# A fitted model's guesses for real and hypothetical materials (not simulated directly)

ML-r2SCAN meta-GGA gives tetragonal La-Mg-Ga compound La2MgGa2 (space group #127) a shear modulus of 29.6 GPa.
ML-r2SCAN meta-GGA gives MgTc4C5 (space group I4/m) a shear modulus of 182 GPa.
ML-r2SCAN meta-GGA predicts that hexagonal vanadium gallium aluminum nitride (V4GaAlN2) (space group #187) has a shear modulus of 124 GPa.
ML-DFT (PBEsol) predicts that orthorhombic radium lanthanum oxide (Ra2La2O5) (space group #64) has a shear modulus of 37.0 GPa.